- Sc₃Ni₄Ge₂Pt₂ in Immm: ML-r2SCAN, quasi-harmonic to first order mean linear thermal expansion at 300 K by r2SCAN 11.2 10⁻⁶/K